* Co₂Pb₂Cu₂NbO₈Cl (P4/mmm, No. 123): ML-r2SCAN meta-GGA average electron effective mass 1.15 m_e
* Mg₂ICl₃ (P3̄m1, No. 164): ML-r2SCAN+rVV10 average electron effective mass 0.39 m_e
* Ag₂AlBTe₄ (P1̄, No. 2): ML-r2SCAN meta-GGA average electron effective mass 0.45 m_e
* AlNbMoO₇ (P3̄m1, No. 164): ML-r2SCAN+rVV10 average electron effective mass 1.90 m_e
* NiNb₂O₆ (P321, No. 150): ML-r2SCAN+U average electron effective mass 2.47 m_e
* SiMnO₃ (R3̄, No. 148): ML-r2SCAN+U average electron effective mass 0.56 m_e
* HfTaN₃ (Pba2, No. 32): ML-r2SCAN meta-GGA average electron effective mass 0.68 m_e
* Fr2NiZnF6 (R-3m): ML-r2SCAN meta-GGA average electron effective mass 11.5 m_e
* NdAgP₄O₁₂ (P2₁/c, No. 14): ML-r2SCAN meta-GGA average electron effective mass 0.59 m_e
* MgCdO₂ (P3m1, No. 156): ML-r2SCAN, without spin-orbit coupling, over all directions average electron effective mass 0.250 m_e
* BaYScSnHgTe7 (Ama2): ML-r2SCAN+rVV10 average electron effective mass 0.38 m_e
* CoIrP4 (P21): ML-r2SCAN meta-GGA average electron effective mass 1.23 m_e
* C₆H₁₀Br₂HgN₂Ga₄ (P1̄, No. 2): ML-r2SCAN+rVV10 average electron effective mass 1.42 m_e
* CdZn₃Te₄ (Amm2, No. 38): ML-r2SCAN+rVV10 average electron effective mass 0.119 m_e
* Na₂FeRhO₄ (P2/m, No. 10): ML-r2SCAN+U average electron effective mass 4.9 m_e
* NaDy2AgS4 (Imma): ML-r2SCAN meta-GGA average electron effective mass 0.55 m_e
* Ba₄Lu₂Sn₃Au₆Se₁₆ (P422, No. 89): ML-r2SCAN meta-GGA average electron effective mass 0.34 m_e
* Na₂InNpCl₆ (R3, No. 146): ML-r2SCAN+rVV10 average electron effective mass 29 m_e
* AgCd₂GaS₄ (Cm, No. 8): ML-r2SCAN meta-GGA average electron effective mass 0.169 m_e
* SrTiF6 (Immm): ML-r2SCAN+U average electron effective mass 9.9 m_e
* Cs(C6H4N2)2(NO3) (C2): ML-r2SCAN+rVV10 average electron effective mass 6.7 m_e
* Sr₂LaY₃S₈ (Pm, No. 6): ML-r2SCAN+rVV10 average electron effective mass 0.59 m_e
* Rb₄H₂BrCl (P2/m, No. 10): ML-r2SCAN+rVV10 average electron effective mass 0.60 m_e
* HgCl₂O₈ (P3̄m1, No. 164): ML-r2SCAN+rVV10 average electron effective mass 0.71 m_e
* K₂BaI₄ (Cmmm, No. 65): ML-r2SCAN+rVV10 average electron effective mass 0.56 m_e
* KNaV₄H₆O₁₂ (R3, No. 146): ML-r2SCAN meta-GGA average electron effective mass 10.4 m_e
* ZnWO₃ (Fddd, No. 70): ML-r2SCAN+U average electron effective mass 1.32 m_e
* CuSc2GaO5 (P-6m2): ML-r2SCAN meta-GGA average electron effective mass 0.67 m_e
* C10H10ClFN2OSe (P-1): ML-r2SCAN+rVV10 average electron effective mass 5.4 m_e
* C₄H₂₀CrN₂O₁₀S₂ (P1̄, No. 2): ML-r2SCAN+U+rVV10 average electron effective mass 23.5 m_e
* La₂H₂TeS (P3̄m1, No. 164): ML-r2SCAN meta-GGA average electron effective mass 0.48 m_e
* Be₃Si₃B₈S₂₁ (C2, No. 5): ML-r2SCAN+rVV10 average electron effective mass 0.61 m_e